Machine-learning estimates for possibly hypothetical materials (not simulated directly)

compound	symmetry	system	theory	remark	result
GaNiTm (100)	Pnma	-	ML-r2SCAN	-	specific surface energy 1.60 J/m2
amorphous Si56B44 at 1.777 g/cm³	-	-	ML-r²SCAN+rVV10	a learned potential made the glass	formation energy per atom 0.42 eV per atom
Ba24Sr11CaO36	Pmm2	Ca vacancy	ML-DD-RSH-CAM	further charges may be stable	ε(0/-) − Ev 1.62 eV
KBa4Ga3O9	P21/c	-	ML-r2SCAN	-	total (electronic + ionic) dielectric constant 17.1
Zn2Si5N8	Pmn21	(010) surface	ML-r2SCAN	-	ionisation energy 5.54 eV
bilayer of MgAsTe3	-	-	ML-r²SCAN+rVV10	this method failed a lab check	work of adhesion (Wad) 0.279 J/m2
HfPr2SiO6F2 (110)	Pmc21	from the bulk band edges	ML-r2SCAN	4f levels left out	ionisation energy 6.49 eV
Ga5CaP3N8	C2/c	-	ML-HSE06	-	high-frequency relative permittivity 5.44
TbGeON	P4/nmm	-	ML-r²SCAN+rVV10	-	formation energy per atom -1.90 eV per atom
TiIn4O8 (001)	C2/m	from the bulk band edges	ML-HSE06	-	ionisation energy 8.47 eV
TiCrSbO6	P42nm	temp. 300 K	ML-r²SCAN+U	-	isotopically pure κph 20.8 W/m-K
AgCa6Si2	Immm	-	ML-r2SCAN	-	free-carrier plasma frequency 1.79 eV
BaNpS3	Pnma	(001) surface	ML-r2SCAN	-	ionisation energy 5.20 eV
FeBaSi (10-12)	P63/mmc	-	ML-r2SCAN	-	WF 2.67 eV
RuLa3Ca2Ra2O11	P31m	-	ML-r2SCAN	-	electron effective mass 12.1 m₀
CuFe2GaHf4B2	I-4m2	-	ML-r2SCAN	-	free-carrier plasma frequency 2.36 eV
La3Sr4O10	I4/mmm	-	ML-r2SCAN	-	formation energy per atom -2.96 eV per atom
B2Te2O (110)	Imm2	-	an ML model of the study of adsorption in HSE06 (starting from r²SCAN's structures)	-	adsorption energy E_ads of H at the HSE06 level 0.04 eV
amorphous Cu59Al41 oxide	-	-	ML-r2SCAN	a learned potential made the glass	formation energy per atom -2.24 eV per atom
NdAsO	Amm2	-	ML-r²SCAN+rVV10	-	formation energy per atom -2.48 eV per atom
NbCrN/InGaP2(110)	-	-	ML-r2SCAN	-	interfacial energy γ 0.49 J/m2
Fm-3m AgCl(100) on P-3m1 MgAl2C2(0001)	-	-	ML-r²SCAN+rVV10	this method failed a lab check	ideal work of separation (W_sep) 0.99 J/m2
Cu3YSi2 (110)	C2/m	-	ML-r2SCAN	-	WF 3.83 eV
88.7Nb2O5-11.3BaO glass (mol%)	-	-	ML-r²SCAN+rVV10	a learned potential made the glass	Young's modulus 62 GPa